Compound & Symmetry & Case & Method & Remark & Result \\
\hline
B1 LiF(100)/tetragonal CuInSe$_2$(101) heterojunction & - & - & ML-r2SCAN+rVV10 with HSE06 band edges & - & VBO (LiF relative to CuInSe$_2$) -4.45 eV \\
Ac$_2$MgPo$_2$H$_{10}$Os$_2$ & Fmm2 & - & ML-r²SCAN & - & estimated bandgap 1.53 eV \\
Zn3(PO4)2 & P21/c & - & ML-r2SCAN+U & without LO-TO splitting & highest-frequency Γ mode without LO–TO splitting 1144 cm^-1 \\
Mg(0001)/CaWO$_4$(001) (scheelite structure) interface & - & - & ML-r2SCAN+rVV10 with HSE06 band edges & - & Schottky barrier height for electrons 0.65 eV \\
Li(110)/BiOCl(001) (matlockite structure) interface & - & - & ML-r2SCAN+rVV10 with HSE06 band edges & - & Schottky barrier height for electrons -0.20 eV \\
Li$_7$Ca$_2$Ga$_3$Si$_8$O$_{26}$ & C2/c & pair of Ga_Si and Si_Ga antisite defects, charge: 0 & ML-r²SCAN & - & energy required to interchange two atoms on nearby lattice sites 1.12 eV \\
bilayer Ti5P2Te4 & - & - & ML-r2SCAN+rVV10 & this method failed a lab check & W$_{sep}$ 0.379 J/m2 \\
InIrSe$_3$ & C2/m & - & ML-r²SCAN & - & hole effective mass 0.79 m0 \\
InTi$_4$N$_3$ & P6$_3$/mmc & (10-10) facet & ML-r²SCAN & - & r2SCAN-calculated nitrogen adsorption energy ΔE_N -1.54 eV \\
LaNb$_3$O$_9$ & P2$_1$/m & - & ML-r²SCAN & - & electronic contribution to the dielectric constant 5.33 \\
Hf$_2$Si$_7$ & Cmmm & (131) facet & ML-r²SCAN & - & electron work function 4.39 eV \\
Ca2Ni4P5Pt2 & I4/mmm & - & ML-r²SCAN & - & K$_0$ 143 GPa \\
GaCrNbO$_6$ & P4$_2$nm & - & ML-r2SCAN+U & - & formation enthalpy -2.39 eV atom⁻¹ \\
I4/mmm In(001) on Im-3m Nb(111) & - & - & ML-r2SCAN+rVV10 & this method failed a lab check & ideal work of separation 2.98 J/m2 \\
Y2TiIn3 & R-3m & - & ML-r²SCAN & - & room-temperature resistivity 60 μΩ-cm \\
Sr2MoO5 & P1 & - & ML-r2SCAN+U & - & K$_0$ 57 GPa \\
β-In$_{0.25}$Al$_{0.75}$GaO$_3$–β-Ga$_{1.25}$Al$_{0.75}$O$_3$ heterointerface, strained to β-AlIn$_{0.5}$Ga$_{0.5}$O$_3$ (010) & - & - & an ML model of a dielectric-dependent hybrid + spin-orbit coupling & this method failed a lab check & VBO (β-Al$_{0.75}$In$_{0.25}$GaO$_3$ relative to β-Al$_{0.75}$Ga$_{1.25}$O$_3$) -0.02 eV \\
Rb$_3$PaPu$_2$Se$_6$ & P2/m & - & ML-r2SCAN+rVV10 & - & formation enthalpy -1.75 eV atom⁻¹ \\
Sr$_9$Th$_2$Mg$_6$Al$_{13}$ & C2/m & - & ML-r²SCAN & - & formation enthalpy -0.24 eV atom⁻¹ \\
Ba$_2$Pd$_3$Ge$_5$ & Ibam & - & ML-r²SCAN & - & estimated bandgap 0.00 eV \\
BaLa$_2$Ti$_3$O$_{10}$ & P1 & - & ML-r²SCAN & without LO-TO splitting & highest-frequency Γ mode without LO–TO splitting 830 cm^-1 \\
bilayer BaAsSe3 & - & - & ML-r2SCAN+rVV10 & this method failed a lab check & W$_{sep}$ 0.283 J/m2 \\
Y$_5$RhGa$_2$ & Pbam & - & ML-r2SCAN, quasi-harmonic to first order & - & mean linear thermal expansion coefficient at room temperature from r2SCAN 11.2 ×10⁻⁶ K⁻¹ \\
Sr$_2$Ag$_6$V & Im-3m & - & ML-r²SCAN & - & bare plasma frequency ω$_{pl}$ 3.00 eV \\
K2U2O7 & P21/c & - & ML-r²SCAN & - & shear modulus 35.9 GPa \\
amorphous Sb24Si22Se54 & - & - & ML-r2SCAN+D3 & a learned potential made the glass & energy of formation -0.24 eV atom⁻¹ \\
MgSe$_2$ & C2/m & - & ML-r2SCAN+rVV10 & - & hole effective mass 0.60 m0 \\
amorphous germanium-silicon-tellurium-selenium (18 at.% Ge, 13 at.% Si, 44 at.% Te and 25 at.% Se) & - & - & an ML model of a learned potential & - & mass density 4.47 g cm⁻³ \\
Ga$_{0.1875}$In$_{0.8125}$P–Mg$_{0.0625}$Zn$_{0.9375}$Se heterointerface, strained to GaAs (001) & - & - & ML-HSE06 + spin-orbit coupling & this method failed a lab check & CBO (Zn$_{0.9375}$Mg$_{0.0625}$Se relative to In$_{0.8125}$Ga$_{0.1875}$P) 0.25 eV \\
orthorhombic GeS(100) covered by C49 ZrSi$_2$(021) & - & - & ML-r2SCAN+rVV10 & this method failed a lab check & ideal work of separation 0.68 J/m2 \\
BaUO4 & C2/m & at 300 K & ML-r2SCAN+rVV10 & - & κ$_L$ (isotopically pure) 4.5 W/mK \\
Cu$_3$Au(111)/CaZrO$_3$(001) (orthorhombic perovskite structure) interface & - & - & ML-r2SCAN+rVV10 & this method failed a lab check & ideal work of separation 1.05 J/m2 \\